ML-r²SCAN gives a crystalline HfVN2 gate on a-HfO2 (remark: a learned potential made the glass) a work per unit area to separate the interface without relaxation of 2.4 J m-2.
ML-r²SCAN predicts that Ni3Ir on amorphous ZrO2 with 4.5 O/nm² between them (remark: a learned potential made the glass) has a work per unit area to separate the interface without relaxation of 2.6 J m-2.
ML-r²SCAN predicts that a crystalline CuAlN2 gate on a-Al2O3, interfacial oxygen 7 nm⁻² (remark: a learned potential made the glass) has a work per unit area to separate the interface without relaxation of 2.7 J m-2.
ML-r²SCAN gives an AlTc gate on a-SiO2 (remark: a learned potential made the glass) a work per unit area to separate the interface without relaxation of 0.8 J m-2.
ML-r²SCAN gives a Ni3Ta gate on a-Al2O3 (remark: a learned potential made the glass) a work per unit area to separate the interface without relaxation of 1.8 J m-2.
ML-r²SCAN predicts that a largely disordered Hf3Al gate on a-ZrO2 (remark: a learned potential made the glass) has a work per unit area to separate the interface without relaxation of 4.4 J m-2.
ML-r²SCAN gives a NiY gate on a-ZrO2 (remark: a learned potential made the glass) a work per unit area to separate the interface without relaxation of 3.7 J m-2.
ML-r²SCAN gives crystalline Ta3Ca on amorphous Al2O3 (remark: a learned potential made the glass) a work per unit area to separate the interface without relaxation of 3.5 J m-2.
ML-r²SCAN predicts that a MoPb gate on a-HfO2, interfacial oxygen 2 nm⁻² (remark: a learned potential made the glass) has a work per unit area to separate the interface without relaxation of 1.2 J m-2.
ML-r²SCAN gives a V3Cr gate on a-HfO2 (remark: a learned potential made the glass) a work per unit area to separate the interface without relaxation of 3.4 J m-2.
ML-r²SCAN predicts that a largely disordered LuY gate on a-HfO2, interfacial oxygen 7 nm⁻² (remark: a learned potential made the glass) has a work per unit area to separate the interface without relaxation of 4.1 J m-2.
ML-r²SCAN gives a largely disordered Sc3Os gate on a-SiO2 (remark: a learned potential made the glass) a work per unit area to separate the interface without relaxation of 3.8 J m-2.